tetragonal Pd4RhLa2Sb3 in P-4m2, tetragonal by ML-r2SCAN -> ε_1 at 633 nm 0